ML estimates for real and hypothetical materials

* trigonal Zn4PbO5 in P3m1, trigonal: ML-DFT (r2SCAN) dE_g/dP 1 meV/GPa